ZnTe (F-43m), Zn on Te's site, in the growth that favours it most by ML-r2SCAN with HSE06 band edges (remark: further charges may be stable) => formation energy with Fermi level at valence band top (charge -1) 4.1 eV